Surrogate-model predictions for real and hypothetical materials

We ran ML-HSE06+SOC on the In₀.₅₆₂₅Al₀.₄₃₇₅As₀.₄₃₇₅P₀.₅₆₂₅/In₀.₀₆₂₅Al₀.₆₂₅Ga₀.₃₁₂₅As₀.₄₃₇₅Sb₀.₅₆₂₅ heterojunction grown on InP(001) (remark: this method failed a lab check) and found that its valence band step from In₀.₀₆₂₅Al₀.₆₂₅Ga₀.₃₁₂₅As₀.₄₃₇₅Sb₀.₅₆₂₅ to In₀.₅₆₂₅Al₀.₄₃₇₅As₀.₄₃₇₅P₀.₅₆₂₅ is -0.6 eV.
We ran ML-r2SCAN+rVV10 on monoclinic MgPdIn₃ [P2₁/c] and found that its formation enthalpy is -0.3 eV per atom.